Estimated by a model fitted to DFT

Q: What does surrogate HSE give for a defect pair of Mo substituting for Hf and Ba substituting for Hf in baddeleyite-type HfO2 (remark: shallow levels aren't counted)?
A: The transition level above valence band (+2/+1) is 0.87 eV.